Predictions of a model fitted to DFT (not first-principles results):

When Mo5Re3 (P4/mmm) is calculated with ML-r²SCAN+rVV10, the shear modulus is 141 GPa.